Nb$_8$O$_{32}$TiY$_7$ in C2, #5 by ML-r2SCAN meta-GGA -> conduction-band effective mass 5.5 m0
Br$_4$MnNaTl in P2$_1$/m, #11 by ML-r2SCAN+U+rVV10 -> conduction-band effective mass 1.03 m0
CaI$_8$Na$_6$ in Fm$\bar{3}$m, #225 by ML-r2SCAN+rVV10 -> conduction-band effective mass 0.37 m0
H$_{19}$C$_{25}$Br$_5$O$_5$ in P4mm, #99 by ML-r2SCAN meta-GGA -> conduction-band effective mass 7.1 m0